{"formula": "NaBiCu₂F₈", "sg": "I422", "xc": "ML-r2SCAN shifted to the HSE06 gap", "direct-transition absorption coefficient α(589 nm) [per μm]": 0.0}
{"formula": "K₆NbBr₈", "sg": "Fm3̄m", "xc": "ML-r2SCAN+U+rVV10 shifted to the HSE06 gap", "direct-transition absorption coefficient α(589 nm) [per μm]": 0.0}
{"formula": "Zn₂P₂S₆ (zinc phosphorus trisulfide)", "sg": "C2/m", "xc": "ML-r2SCAN+rVV10 shifted to the HSE06 gap", "direct-transition absorption coefficient α(589 nm) [per μm]": 0.0}
{"formula": "Ti₂Tl₆Sn₃SO₁₁", "sg": "P1̄", "xc": "ML-r2SCAN+rVV10 shifted to the HSE06 gap", "direct-transition absorption coefficient α(589 nm) [per μm]": 1.1}
{"formula": "Pb2In3PaSe6", "sg": "C2/m", "xc": "ML-r2SCAN shifted to the HSE06 gap with spin–orbit coupling", "direct-transition absorption coefficient α(589 nm) [per μm]": 17.0}
{"formula": "SrGeSi₂O₆", "sg": "Cmcm", "xc": "ML-r2SCAN shifted to the HSE06 gap", "direct-transition absorption coefficient α(589 nm) [per μm]": 0.0}
{"formula": "KGaO2", "sg": "Ima2", "xc": "ML-r2SCAN shifted to the HSE06 gap", "direct-transition absorption coefficient α(589 nm) [per μm]": 0.0}
{"formula": "Cs₃Ba₂ZnRh₃F₁₈", "sg": "P3̄1c", "xc": "ML-r2SCAN+U shifted to the HSE06 gap", "direct-transition absorption coefficient α(589 nm) [per μm]": 0.0}
{"formula": "Rb₂(OH)I", "sg": "P2₁/m", "xc": "ML-r2SCAN+rVV10 shifted to the HSE06 gap", "direct-transition absorption coefficient α(589 nm) [per μm]": 0.0}
{"formula": "YbGeI₄", "sg": "C2/m", "xc": "ML-r2SCAN+rVV10 shifted to the HSE06 gap", "direct-transition absorption coefficient α(589 nm) [per μm]": 0.1}
{"formula": "C6H16Cl4Pd2As2", "sg": "P21/c", "xc": "ML-r2SCAN+rVV10 shifted to the HSE06 gap", "direct-transition absorption coefficient α(589 nm) [per μm]": 0.0}
{"formula": "Li₃LuRh₂O₆", "sg": "C2/m", "xc": "ML-r2SCAN shifted to the HSE06 gap", "direct-transition absorption coefficient α(589 nm) [per μm]": 0.0}
{"formula": "C₁₀H₈B₂Ag₄F₄", "sg": "C2/m", "xc": "ML-r2SCAN+rVV10 shifted to the HSE06 gap", "direct-transition absorption coefficient α(589 nm) [per μm]": 0.0}
{"formula": "KTlSnO₃", "sg": "Cmcm", "xc": "ML-r2SCAN shifted to the HSE06 gap", "direct-transition absorption coefficient α(589 nm) [per μm]": 0.0}
{"formula": "Ba₂MnSi₂O₇Br", "sg": "P4bm", "xc": "ML-r2SCAN+U shifted to the HSE06 gap", "direct-transition absorption coefficient α(589 nm) [per μm]": 0.0}
{"formula": "Ba₃Fe₃NbGe₂O₁₄", "sg": "P321", "xc": "ML-r2SCAN+U shifted to the HSE06 gap", "direct-transition absorption coefficient α(589 nm) [per μm]": 0.0}